Compound; Space group; Theory; Wavelength of the dip in reflectivity [nm]
tetragonal Sr6Ca4Al3Ru5Pt2; I4mm; ML-DFT-r2SCAN; 460
triclinic Ni4RhCu7; P-1; ML-DFT-r2SCAN; 493
Pd2ZnPt2; P4/mbm; ML-DFT-r2SCAN; 491
tetragonal CaCo2P2; I4/mmm; ML-r²SCAN+rVV10; 483
tetragonal Mg3Rh2Sn; P4/mmm; ML-DFT-r2SCAN; 434
Zr4RuRh; P4/mmm; ML-DFT-r2SCAN; 475
Ba2Pd3Si2; R3m; ML-DFT-r2SCAN; 435
cubic Ti6Au2OP; Fm-3m; ML-DFT-r2SCAN; 508
hexagonal Lu5Ge3C; P63/mcm; ML-DFT-r2SCAN; 664
orthorhombic CaPd4Ge2; Cmmm; ML-DFT-r2SCAN; 537
orthorhombic Ta3Cu4Ge4; Immm; ML-DFT-r2SCAN; 580
orthorhombic CaAgGa2; Fmmm; ML-DFT-r2SCAN; 499
cubic TiFeIrGa; F-43m; ML-DFT-r2SCAN; 514
cubic Pd2CuSb; Fm-3m; ML-DFT-r2SCAN; 633
rhombohedral CoAg2Sn4; R-3m; ML-DFT-r2SCAN; 570
Ba2CuGe2P; Fmmm; ML-DFT-r2SCAN; 521